Rough figures, taken from calculations and perturbed at random

polar orthorhombic hafnia (Pca2_1), nearest-neighbor Al(Hf)–H(i) pair by approximate HSE → transition level above valence band (0/-2) 5.17 eV
HfZrO4 (HZO) (Pc), nearest-neighbor Mg(Hf)–Mg(Hf) pair, ordered alloy phase by approximate HSE (remark: the host may rearrange around Mg_Hf–Mg_Hf(0); the host may rearrange around Mg_Hf–Mg_Hf(-2)) → transition level above valence band (0/-2) 0.86 eV